{"formula": "rhombohedral InSe (0001)/orthorhombic SrGd2O4 (001)", "xc": "ML-r²SCAN+rVV10", "remark": "this method failed a lab check", "work of separation [J/m²]": 0.37}
{"formula": "tetragonal ZrSiSe (001)/BaGeO3 (001) [Pnma], coincidence cell 2", "xc": "ML-r²SCAN+rVV10", "remark": "this method failed a lab check", "work of separation [J/m²]": 0.35}
{"formula": "cubic RuSi (100)/hexagonal Ru (0001), coincidence cell 2", "xc": "ML-r²SCAN+rVV10", "remark": "this method failed a lab check", "work of separation [J/m²]": 4.58}
{"formula": "rhombohedral CaSnF6 (01-12)/trigonal CaMg2Bi2 (0001)", "xc": "ML-r²SCAN+rVV10", "remark": "this method failed a lab check", "work of separation [J/m²]": 0.87}
{"formula": "R-3m CsICl2(10-11) on F-43m ZnSe(110)", "xc": "ML-r²SCAN+rVV10", "remark": "this method failed a lab check", "work of separation [J/m²]": 0.33}
{"formula": "cubic CoAl (110)/tetragonal BiOCl (001)", "xc": "ML-r²SCAN+rVV10", "remark": "this method failed a lab check", "work of separation [J/m²]": 0.33}
{"formula": "cubic V3Sb (100)/monoclinic CaGa4O7 (110)", "xc": "ML-r²SCAN+rVV10", "remark": "this method failed a lab check", "work of separation [J/m²]": 2.71}
{"formula": "marcasite-type CuSe2 (101)/tetragonal AlInP2 (100) [zincblende (110)]", "xc": "ML-r²SCAN+rVV10", "remark": "this method failed a lab check", "work of separation [J/m²]": 0.97}
{"formula": "P-3m1 Ti2O(01-11) on Fd-3m LaRh2(110)", "xc": "ML-r²SCAN+rVV10", "remark": "this method failed a lab check", "work of separation [J/m²]": 3.43}
{"formula": "spinel Co3O4 (110)/orthorhombic SrCaSn (100)", "xc": "ML-r²SCAN+rVV10", "remark": "this method failed a lab check", "work of separation [J/m²]": 2.42}
{"formula": "I-42d CdSiAs2(101) on Pm-3m LaPb3(100)", "xc": "ML-r²SCAN+rVV10", "remark": "this method failed a lab check", "work of separation [J/m²]": 1.19}
{"formula": "hexagonal Zn (0001)/tetragonal LaOBr (001)", "xc": "ML-r²SCAN+rVV10", "remark": "this method failed a lab check", "work of separation [J/m²]": 0.28}
{"formula": "trigonal MgCl2 (0001)/hexagonal WC (11-20), coincidence cell 3", "xc": "ML-r²SCAN+rVV10", "remark": "this method failed a lab check", "work of separation [J/m²]": 0.34}
{"formula": "trigonal BaMg2Sb2 (10-11)/zinc-blende BeTe (110)", "xc": "ML-r²SCAN+rVV10", "remark": "this method failed a lab check", "work of separation [J/m²]": 0.26}
{"formula": "cubic ScPt (110)/monoclinic Ga2Se3 (010)", "xc": "ML-r²SCAN+rVV10", "remark": "this method failed a lab check", "work of separation [J/m²]": 1.53}
{"formula": "hexagonal MoSe2 (0001)/pyrite-type IrSe2 (100)", "xc": "ML-r²SCAN+rVV10", "remark": "this method failed a lab check", "work of separation [J/m²]": 0.41}